Within ML-r2SCAN with HSE06 band edges, a Li dopant on a Be site in BeCN<sub>2</sub> (space group No. 122) (remark: further charges may be stable) is found to have a (0/-) charge transition level above the VBM of 1.3 eV.
Within ML-DD-RSH-CAM, an O vacancy defect in Ga<sub>4</sub>O<sub>3</sub>(BO<sub>3</sub>)<sub>2</sub> (space group No. 136) (remark: further charges may be stable) is found to have a (0/-) charge transition level above the VBM of 6.6 eV.